Neural-network predictions for materials that may not exist:

Calculations on Fe on Si's site in Ag2CdSiSe3S (space group Cm) with ML-r2SCAN+rVV10, against HSE06's band edges yield a depth ΔE of the deepest defect level from the closer of Ec and Ev of 0.5 eV. Calculations on Ba2NbFAl6 (space group R-3m) with ML-r2SCAN yield a g(EF) of 0.37 per eV per atom.